Predictions of a model fitted to DFT for possibly hypothetical materials

1. Y2Pd3InGe4 (space group C2): ML-r²SCAN shear modulus μ 30 GPa
2. (112̄2)-oriented IrZr₅Sb₃ surface (space group P6₃/mcm): ML-r²SCAN WF 3.8 eV